Learned estimates of DFT results for materials that may not exist:

With an ML model of a dielectric-dependent hybrid+SOC, we obtain for KNbO3/AgTa0.25Nb0.75O3 on SrTiO3(001) (remark: this method failed a lab check) an electron barrier from KNbO$_3$ into AgTa$_{0.25}$Nb$_{0.75}$O$_3$ of 0.18 eV.
With ML-r2SCAN, we obtain for ZnAsB (#63) an electron-phonon resistivity at 300 K of 24.3 μΩ-cm.
Calculations on Ca5HgSb2SeS8 (Pnma) with ML-r2SCAN yield a ΔE$_f$ of -1.56 eV per atom.
Calculations on the (102) surface of HfNbSi (#129) with ML-r2SCAN yield an electron work function of 4.15 eV.
Calculations on NbSeMg (#164) with ML-r2SCAN+D4 yield a ΔE$_f$ of -0.69 eV per atom.
Calculations on the Cu$_3$Au (111)/ML GaS junction with ML-r2SCAN+rVV10 with HSE06 band edges (remark: this method failed a lab check) yield a Schottky barrier to the conduction band of 0.63 eV.
With ML-r2SCAN, we obtain for Sr$_2$Hf$_3$O$_8$ (#12) (remark: without LO-TO splitting) an ω$_{max}$(Γ) of 664 cm^-1.
Calculations on amorphous Pt56Nb34Y10 oxide with ML-r2SCAN with HSE06's shift (remark: a learned potential made the glass; this method failed a lab check) yield an estimated Tauc bandgap E$_g$ of 3.72 eV.
Calculations on a neutral N vacancy in KTi2N3 (P-3m1) (N-rich) with ML-r2SCAN yield a formation energy of 2.40 eV.
Calculations on Ba$_6$UV$_3$W$_2$O$_{18}$ (#1) with ML-r2SCAN+U yield an electron effective mass m* of 5.3 m_0.
Calculations on Zn$_5$Co$_6$As (#65) with ML-r2SCAN yield an estimated band gap E$_g$ of 0.00 eV.
With an ML model of the study of adsorption in HSE06 (starting from r2SCAN+rVV10's structures), we obtain for the (111) surface of RbWO$_3$ (#221) a hybrid-DFT (HSE06) adsorption energy for *O of -0.76 eV.
With ML-r2SCAN+rVV10 with HSE06 band edges, we obtain for F-43m ZnTe(111)B on Ibam SiSe2(100) a hole barrier from ZnTe into SiSe$_2$ of 1.91 eV.
With ML-r2SCAN, we obtain for Lu$_3$YO$_6$ (#1) an α$_V$/3 at 300 K of 6.3 ppm/°C.
Calculations on the (010) surface of Cs2PdBi2 (Cmcm) (from the bulk band edges) with ML-r2SCAN+rVV10 yield an ionization potential (IP) of 2.49 eV.
With ML-r2SCAN+rVV10 with HSE06 band edges, we obtain for monolayer MoSe2 on TiS2 (remark: this method failed a lab check) a Schottky barrier to the conduction band of 1.73 eV.